Calculated results with some random noise added

formula  symmetry  case  functional  remark  result
baddeleyite (ZrO2)  -  Ti dopant on a Zr site adjacent to a Sc dopant on a Zr site  approximate HSE06  -  binding energy Eb for Sc_Zr[-1] + Ti_Zr[-1] → (Sc_Zr–Ti_Zr)[-2] (> 0 is attractive) -0.37 eV
YF3  #62  Hf interstitial migration, orthorhombic, q=+4  approximate r2SCAN  The lowest form's or the saddle's largest moves, in the smaller cell and then in HSE06, add up to over 0.8 Å, so HSE06's value is less sure  E_mig along [0 1 0] 1.55 eV
CaF2  #225  Si interstitial migration, fluorite-type, q=0  approximate r2SCAN  -  3D migration energy barrier Em 0.35 eV
rutile TiO2  -  Nb dopant on a Ti site adjacent to a F dopant on an O site  approximate HSE06  sensitive to the host's soft mode  transition level ε(+1/+2) measured from the VBM 2.31 eV
zinc-blende Si0.5Ge0.5  -  interstitial H adjacent to a B dopant on a Ge site, chemically ordered alloy  approximate HSE06  -  binding energy Eb for neutral defects (> 0 is attractive) 1.45 eV
diamond cubic Si  Fd-3m  Ge on Si's site next to interstitial F  approximate HSE06  -  binding energy Eb for Ge_Si[0] + F_i[-1] → (Ge_Si–F_i)[-1] (> 0 is attractive) 0.14 eV
ordered Hf0.5Zr0.5O2  #7  interstitial H adjacent to a Sr dopant on a Hf site, chemically ordered alloy  approximate HSE06  the host may rearrange around Sr_Hf–H_i(+2); the host may rearrange around Sr_Hf–H_i(+1)  transition level ε(+1/+2) measured from the VBM 0.3 eV
o-HfO2  #29  Mg dopant on a Hf site adjacent to a C dopant on an O site  approximate HSE06  -  transition level ε(+1/+2) measured from the VBM 3.86 eV
zinc-blende CdTe  -  Ga dopant on a Cd site adjacent to an As dopant on a Te site  approximate HSE06  the host may rearrange around As_Te(+1)  binding energy Eb for Fermi energy at the valence band edge (> 0 is attractive) 0.37 eV
Si2N2O  Cmc21  B on Si's site next to B on Si's site  approximate HSE06  the host may rearrange around B_Si–B_Si(+1)  binding energy Eb for B_Si[0] + B_Si[+1] → (B_Si–B_Si)[+1] (> 0 is attractive) 1.98 eV
2H-WS2  P63/mmc  N on S's site next to a vacancy of S  approximate HSE06  N_S–v_S(-2) has its parts in two layers  binding energy Eb for Fermi energy at the conduction band edge (> 0 is attractive) -0.07 eV
alpha-SnO  #129  Na dopant on a Sn site adjacent to a F dopant on an O site  approximate HSE06  -  binding energy Eb for neutral defects (> 0 is attractive) 1.34 eV
wurtzite GaN  P63mc  Li on Ga's site next to a vacancy of N  approximate HSE06  -  transition level ε(-1/+1) measured from the VBM 1.28 eV
3C-SiC  -  interstitial H adjacent to a N dopant on a C site  approximate HSE06  -  binding energy Eb for Fermi energy at the valence band edge (> 0 is attractive) -0.28 eV
BN  #216  diffusion of B-site Ga via B vacancies, zinc-blende, q=-3  approximate r2SCAN  -  3D migration energy barrier Em 3.78 eV
HfSiO4  #141  interstitial H adjacent to a N dopant on an O site  approximate HSE06  -  binding energy Eb for neutral defects (> 0 is attractive) 5.96 eV